Estimated by a model fitted to DFT

ML-r²SCAN+rVV10 predicts that C2/m Gd3BiO3(100) on Pm-3m BaSnO3(110) has a work of separation of 2.2 J/m².
ML-r²SCAN+rVV10 gives HfW2 (110) grown on BaSrTi2O6 (100) [perovskite (110)] (remark: this method failed a lab check: work of separation) a work of separation of 2.7 J/m².
ML-r²SCAN+rVV10 gives BeSiN2 (010) grown on ZnSiO3 (110) a work of separation of 1.6 J/m².
ML-r²SCAN+rVV10 gives YZn (110) grown on MgSc2S4 (110) (remark: this method failed a lab check: work of separation) a work of separation of 1.4 J/m².
ML-r²SCAN+rVV10 gives Pnma YF3(101) on P21 Te2O5(100) a work of separation of 0.8 J/m².
ML-r²SCAN+rVV10 predicts that CaZn2P2 (0001) grown on BaSnO3 (100) has a work of separation of 1 J/m².
ML-r²SCAN+rVV10 predicts that Fm-3m PaN(100) on Pca21 ZrO2(110) (remark: this method failed a lab check: work of separation) has a work of separation of 1.9 J/m².
ML-r²SCAN+rVV10 predicts that YZn (110) grown on Pb (110) has a work of separation of 1.9 J/m².
ML-r²SCAN+rVV10 predicts that Pt (110) grown on TbHg (110) has a work of separation of 4.5 J/m².
ML-r²SCAN+rVV10 gives P63/mmc Ti2InN(0001) on Pnma BaH2(001) (remark: this method failed a lab check: work of separation) a work of separation of 1.5 J/m².
ML-r²SCAN+rVV10 predicts that Fm-3m Cu(100) on R-3m NaErS2(0001) (remark: this method failed a lab check: work of separation) has a work of separation of 0.4 J/m².
ML-r²SCAN+rVV10 gives Pnma IrSi(011) on R-3m KYS2(0001) (remark: this method failed a lab check: work of separation) a work of separation of 0.4 J/m².
ML-r²SCAN+rVV10 gives RuAl (110) grown on MgCl2 (0001) (remark: this method failed a lab check: work of separation) a work of separation of 0.3 J/m².
ML-r²SCAN+rVV10 gives P-6m2 TaN(10-11) on Cmc21 Ag5SbS4(010) (remark: this method failed a lab check: work of separation) a work of separation of 3 J/m².
ML-r²SCAN+rVV10 gives Mo3Si (100) grown on Gd2BiO2 (001) a work of separation of 2.9 J/m².
ML-r²SCAN+rVV10 gives CuInTe2 (001) grown on LiAlSi (100) a work of separation of 2 J/m².
ML-r²SCAN+rVV10 gives TiGa3 (001) grown on LiF (100) (remark: this method failed a lab check: work of separation) a work of separation of 0.4 J/m².
ML-r²SCAN+rVV10 predicts that Ir (100) grown on MgAl2Se4 (0001) (remark: this method failed a lab check: work of separation) has a work of separation of 1.1 J/m².
ML-r²SCAN+rVV10 gives FeNi3 (100) grown on Rh2P (111) a work of separation of 3.3 J/m².
ML-r²SCAN+rVV10 predicts that Fm-3m Cu(100) on Cmc21 K2Se3(110) (remark: this method failed a lab check: work of separation) has a work of separation of 1.5 J/m².
ML-r²SCAN+rVV10 predicts that P4/mbm YB4(001) on Im-3m Fe(110) has a work of separation of 3.5 J/m².
ML-r²SCAN+rVV10 predicts that P42/nmc ZrO2(100) on P42/mnm FeGa3(101) has a work of separation of 1.4 J/m².
ML-r²SCAN+rVV10 predicts that Nb3Sn (100) grown on SrPd2 (100) has a work of separation of 3.3 J/m².
ML-r²SCAN+rVV10 gives tetragonal MoO2 (100) grown on TiIr3 (111) a work of separation of 2.8 J/m².